Predictions of a model fitted to DFT for possibly hypothetical materials

Compound  Symmetry  System  Theory  Ionization potential [eV]
Y2IrAlH12 (11-20)  No. 160  from the bulk band edges  ML-HSE06  6.37
CsNTe2O4F2 (100)  No. 14  from the bulk band edges  ML-HSE06  6.86